Estimated by a model fitted to DFT

1. TmTl (100) deposited on AgI (110): surrogate r2SCAN+rVV10 (remark: this method failed a lab check: work of separation) interfacial work of separation 1.82 J/m²
2. Li (110) deposited on ScTaO4 (110): surrogate r2SCAN+rVV10 (remark: this method failed a lab check: work of separation) interfacial work of separation 1.52 J/m²
3. TaB2 (10-11) deposited on HfSi (110): surrogate r2SCAN+rVV10 interfacial work of separation 2.75 J/m²
4. MgB2 (0001) deposited on ZrW2 (111): surrogate r2SCAN+rVV10 interfacial work of separation 7.76 J/m²
5. YPt2 (111) deposited on Gd2BiO2 (001): surrogate r2SCAN+rVV10 interfacial work of separation 3.01 J/m²
6. ScB2 (0001) deposited on CoPt (001): surrogate r2SCAN+rVV10 interfacial work of separation 5.84 J/m²
7. BaSe (100) deposited on PrN (100): surrogate r2SCAN+rVV10 interfacial work of separation 0.5 J/m²
8. Au (111) deposited on TlF (100): surrogate r2SCAN+rVV10 (remark: this method failed a lab check: work of separation) interfacial work of separation 0.6 J/m²
9. Cu2CdSnTe4 (101) deposited on ScVO4 (100): surrogate r2SCAN+rVV10 interfacial work of separation 0.33 J/m²
10. LuRh2 (111) deposited on Rh (110): surrogate r2SCAN+rVV10 interfacial work of separation 4.3 J/m²
11. Sb2Se3 (100) deposited on ScAuSn (110): surrogate r2SCAN+rVV10 interfacial work of separation 1.12 J/m²
12. NiAl (111) deposited on SnSe (100) (Pnma): surrogate r2SCAN+rVV10 (remark: this method failed a lab check: work of separation) interfacial work of separation 1.47 J/m²